Estimates, from a fitted model

# ML-estimated bulk modulus K [GPa]; ML-estimated average volume per atom [Å^3]
H4 Hf1 N4 O10 is 18.8, 11.49
Fe15 La3 O37 Ti5 is 186, 11.03
Ir0.64Ru0.36 is 336, 13.87
Ba1 F8 Y2 (C2/m, no. 12) is 79, 13.90
V0.97Mo0.03O2 is 190, 10.26
Ga2 K1 (Imma, no. 74) is 31.8, 26.0
Cr1 La1 Ni1 O6 Pt1 is 173, 11.34
EuAg2.95Cu0.05B0.32 is 64, 21.0
ZnAg2C10N6 is 23.9, 18.31
Cs3 F13 Mn4 Ni1 is 59, 16.15
Mo0.3V1.7H0.94 is 187, 10.17
MgZrO3 is 161, 11.21
Cu3 Gd3 O18 Pr5 is 138, 13.44
Te2C is 8.9, 31.8
Cu1 Mg1 Sm1 is 54, 22.4
AlInF6 is 23.6, 12.65